amorphous P48Si29B8Fe15 by ML-DFT (r2SCAN) (remark: a learned potential made the glass) → ⟨CN⟩ 6
As12Sb41Te9S38 glass by ML-r2SCAN+rVV10 (remark: a learned potential made the glass) → ⟨CN⟩ 3